Crystal & Space group & Theory & Hole mass [m_e] \\
\hline
KNa2Sr2NiO6 & P-1 & ML-r2SCAN & 8.3 \\